Machine-learning estimates, not calculations

S at an interstitial site as a nearest neighbour of a single La atom replacing W in 2H-WS2 was studied in ML-predicted HSE06 (remark: shallow levels aren't counted), where its -1/-2 level relative to the VBM equals 0.92 eV.

Interstitial Be, q = +2 in zinc-blende ZnTe was studied in ML-r2SCAN, where its diffusion barrier equals 0.55 eV.

Within ML-estimated r2SCAN, interstitially diffusing Au in the -1 charge state in silicon is found to have a hopping barrier for long-range diffusion of 0.5 eV.

A missing B atom beside Li on the B site in bulk hexagonal BN was studied in ML-HSE06 (remark: shallow levels aren't counted), where its transition level below conduction band (-2/-3) equals 1.14 eV.

The N_O-Re_Mg complex in rock-salt MgO was studied in surrogate HSE06, where its charge-neutral pair binding energy equals 3.83 eV.

Within ML-predicted HSE06, Sn on the Ga sublattice directly beside a single Be atom replacing Ga in CuAu-I ordered InGaAs2 in P-4m2 (an ordered alloy) is found to have a binding energy for Be_Ga(-1) + Sn_Ga(+1) → Be_Ga–Sn_Ga(0) of 0.29 eV.

Within estimated HSE06, Nb on La's site next to a vacancy of O in hexagonal La2O3 is found to have a reaction energy gain for Nb_La(0) + v_O(0) → Nb_La–v_O(0) of 0.37 eV.

Within ML-HSE06, a Mn atom at an interstitial site beside a Be atom occupying a Si site in hafnon, HfSiO4 is found to have an energy released by the reaction Be_Si(-2) + Mn_i(+1) → Be_Si–Mn_i(-1) of 1.83 eV.

A pair made of Ti on the Si site and an interstitial vanadium atom in beta-silicon nitride in P6₃/m was studied in ML-estimated HSE06 hybrid DFT, where its binding energy (positive if they attract) (Ti_Si(0) + vanadium_i(+2) → Ti_Si–vanadium_i(+2)) equals 0.32 eV.

Within estimated HSE06, the 0 state of diffusing W interstitials in zinc-blende InP is found to have a migration enthalpy of 1.28 eV.

Within ML-estimated HSE06, Mg on Ti's site next to S on O's site in anatase TiO2 in I41/amd is found to have a binding energy (positive if they attract) (between neutral defects) of 2.92 eV.

A complex of Cl replacing a N atom and S in place of one N atom in wurtzite GaN was studied in ML-predicted HSE06, where its binding energy (positive if they attract) (between neutral defects) equals 0 eV.

Mobile interstitial Pd, q = +1 in θ-Al2O3 was studied in ML-r2SCAN, where its rate-limiting migration barrier equals 0.34 eV.

One Fe atom in place of a host Ga atom and interstitial Na side by side in beta-Ga2O3 in C2/m was studied in estimated HSE06, where its pair binding energy (Fe_Ga(0) + Na_i(+1) → Fe_Ga–Na_i(+1)) equals 0.05 eV.

The Cd_Hf-W_Hf pair in monoclinic HfO2 in P21/c was studied in estimated HSE06, where its defect-pair binding energy for Cd_Hf(0) + W_Hf(+2) → Cd_Hf–W_Hf(+2) equals 0.29 eV.

Within estimated HSE06, the Mn_Zn substitutional defect and Sb on the Zn sublattice on neighbouring sites in InGaZnO4 in P2/m (an ordered alloy) is found to have a binding energy (positive if they attract) (Mn_Zn(0) + Sb_Zn(+3) → Mn_Zn–Sb_Zn(+3)) of 0.09 eV.

Within estimated HSE06, the nearest-neighbour configuration of a single Si vacancy and the Nb_Si substitutional defect in zircon (ZrSiO4) is found to have a charge-conserving binding energy for Nb_Si(+1) + v_Si(0) → Nb_Si–v_Si(+1) of 0.58 eV.

A Be atom occupying a Ge site next to a Be atom occupying a Ge site in alpha-quartz GeO2 in P3121 was studied in ML-estimated HSE06 (remark: shallow levels aren't counted), where its transition level for -3/-4 relative to the VBM equals 4.44 eV.

The Li-on-Al substitution next to Ga at a site normally held by As in zinc-blende AlAs was studied in surrogate HSE06 (remark: shallow levels aren't counted), where its location of ε(-2/-3) above the valence band edge equals 1.91 eV.

A complex of Ag substituting for Al and I on the N site in wurtzite AlN in P63mc was studied in estimated HSE06, where its binding energy with pair and constituents neutral equals 8.23 eV.

Within ML-estimated HSE06, Fe on Si's site next to interstitial O in α-quartz SiO2 in P3221 (remark: shallow levels aren't counted) is found to have a E(+1/0) − E_VBM of 0.97 eV.

Te on Ge's site next to interstitial Co in Ge-I was studied in ML-estimated HSE06, where its binding energy (positive if they attract) (between neutral defects) equals -0.12 eV.

Within ML-estimated r2SCAN, the Y_Si-V_Si pair in the +3 charge state in SiC (3C) is found to have a kinetic barrier to long-range diffusion of 5.68 eV.

Y on Zn's site next to interstitial Cl in zinc-blende ZnS was studied in estimated HSE06, where its neutral complex dissociation energy equals 3.05 eV.